Estimated by a model fitted to DFT

* corundum (Al2O3), sulfur-nitrogen pair (S_{O}–N_{i}): ML-HSE06 hybrid DFT Eb for (S_{O}-N_{i})[+] formed from S_{O}[0] + N_{i}[+] (energy cost of separating the pair) 0.95 eV